Approximate values from a learned model

* Bi2WO7 [Pc]: ML-r2SCAN+rVV10 hole mass 3.5 m0
* Al₄BiRhS₉ [P-1]: ML-HSE06 with spin-orbit coupling where it matters, averaged at 300 K, over all directions direction-averaged hole mass from HSE06 1.63 m0
* Na₂HgGeS₄ [R3c]: ML-DFT-r2SCAN hole mass 1.56 m0
* KNb(PO₄)₂ [C2/c]: ML-DFT-r2SCAN hole mass 7.1 m0